Neural-network predictions for real and hypothetical materials (not calculations).

amorphous Si–Ti–Al–O–N (28.3 at.% Si, 6 at.% Ti, 3 at.% Al, 42 at.% O and 20.7 at.% N) by ML-r2SCAN meta-GGA (remark: a learned potential made the glass) -> energy of formation -2.25 eV/atom